Estimates, from a fitted model

Columns: ML-estimated hardness [GPa]; ML-estimated Young's modulus [GPa]; ML-estimated volume per atom [Å^3]; ML-estimated melting point [kelvin]; ML-estimated bulk modulus [GPa]
ordered Cd0.5Mg0.5Tb2: 1.72, 58, 28, 1152, 46.8
Ti3V: 2.82, 85, 16.6, 1606, 106
Nd2SeS2: 2.93, 87, 25, 1900, 71
In0.0026Ga0.0234Ge0.969Mo0.005S2: 2.31, 35.4, 25, 1098, 21.8
In0.8Ga0.2Te0.99: 1.21, 38.7, 30, 943, 27.2
YNiS4: 5.1, 106, 18.5, 1344, 78
Y5Ga4: 4.05, 95, 25, 1484, 68
CrTeSe1.2S2.8: 1.95, 43.6, 22, 799, 30.0